Machine-learning estimates, not calculations

Crystal & Theory & Remark & Work of separation per unit area [J/m²] \\
\hline
P63/mmc Ti2AlC(0001) on P-3m1 La2O2S(0001) & surrogate r2SCAN+rVV10 & this method failed a lab check: work of separation & 2 \\